monoclinic Li2SiTe3 [Cc] was studied in ML-HSE06 with spin-orbit coupling, where its predicted energy gap equals 1.94 eV. rhombohedral magnesium metatitanate (MgTiO3) [R-3c] was studied in ML-HSE, where its predicted energy gap equals 4.30 eV. monoclinic titanyl hydroxide (TiO(OH)2) [P21/c] was studied in ML-HSE, where its predicted energy gap equals 4.57 eV. Within ML-HSE, tetragonal BBiH2O2 [P4/nmm] is found to have a predicted energy gap of 2.42 eV. orthorhombic CsPtO2 (cesium platinum oxide) [Cmcm] was studied in ML-GW (G0W0@r²SCAN), where its predicted energy gap equals 1.90 eV. triclinic BiRuO4 (bismuth ruthenium oxide) [P-1] was studied in ML-HSE, where its predicted energy gap equals 1.47 eV. Within ML-HSE, cubic Nb-Ir-Zr-In compound Nb5IrZr4In6 [F-43m] is found to have a predicted energy gap of 0.00 eV. Within ML-HSE, cubic Ag2WO3(TeO3) [P213] is found to have a predicted energy gap of 4.01 eV. Within ML-GW (G0W0@r²SCAN), hexagonal Ba3YB2PO6 [P63/mmc] is found to have a predicted energy gap of 3.52 eV. orthorhombic RbSnHgI3Br2 [Cmcm] was studied in ML-HSE, where its predicted energy gap equals 1.89 eV. tetragonal NaMgInCl6 (sodium magnesium indium chloride) [P42nm] was studied in ML-HSE, where its predicted energy gap equals 4.84 eV. Within ML-DD-RSH-CAM with spin-orbit coupling, ScAl7P8 [P3m1] is found to have a predicted energy gap of 2.49 eV. LaTiNiSnSe5 [Pm] was studied in ML-HSE, where its predicted energy gap equals 0.20 eV. Rb3KOs2O8 [P-3m1] was studied in ML-HSE, where its predicted energy gap equals 2.47 eV. Hf2Sn3GeS13 [I-4m2] was studied in ML-G0W0 with spin-orbit coupling, where its predicted energy gap equals 1.62 eV. Within ML-HSE, AlBO3 [P3121] is found to have a predicted energy gap of 7.86 eV. monoclinic Mn3Hg4Pt3O16 (manganese mercury platinum oxide) [P21/c] was studied in ML-HSE, where its predicted energy gap equals 1.62 eV. Within ML-HSE, trigonal RbInGa2Cl8 (rubidium indium gallium chloride) [P-3] is found to have a predicted energy gap of 4.65 eV. LiMgGeOsO6 [Pnn2] was studied in ML-GW (G0W0@r²SCAN), where its predicted energy gap equals 2.20 eV. Within ML-HSE, tetragonal SrLaAl3Bi2Te10 [P-42c] is found to have a predicted energy gap of 1.48 eV. cubic NaCuAs2O4 [I-43m] was studied in ML-DD-r²SCANH with spin-orbit coupling, where its predicted energy gap equals 4.34 eV. Ta2S3I3 [Amm2] was studied in ML-HSEsol, where its predicted energy gap equals 0.90 eV. MnVTeO6 [P-1] was studied in ML-HSE, where its predicted energy gap equals 2.15 eV. Within ML-GW (G0W0@HSE06), triclinic Sc4Ge4CO2F27 [P1] is found to have a predicted energy gap of 7.49 eV. tetragonal TlHF2 [I4/mcm] was studied in ML-evGW0, where its predicted energy gap equals 5.85 eV. Within ML-DD-r²SCANH with spin-orbit coupling, Li4TiGeSe5 [I-42m] is found to have a predicted energy gap of 2.48 eV. Within ML-HSE, Tl2TeSe3 [Pnma] is found to have a predicted energy gap of 1.15 eV. SrNpO4 [C2/m] was studied in ML-HSE, where its predicted energy gap equals 2.61 eV. LaTiO3Br [C2/m] was studied in ML-HSE, where its predicted energy gap equals 4.56 eV. Within ML-HSE, Ba4Gd4Zn3PtO15 [P63/mcm] is found to have a predicted energy gap of 4.03 eV. Within ML-HSE, triclinic Sr4MnTlV3Br18 [P-1] is found to have a predicted energy gap of 2.14 eV. Within ML-HSE, orthorhombic YScBiTe (yttrium scandium bismuth telluride) [P222] is found to have a predicted energy gap of 0.00 eV.